Machine-learning estimates, not calculations

Within surrogate HSE06, an O–Li defect pair (O_i–Li_Hf) in monoclinic HfO2 [P21/c] is found to have a binding energy (positive if they attract) (Li_Hf(0) + O_i(0) → Li_Hf–O_i(0)) of 1.75 eV.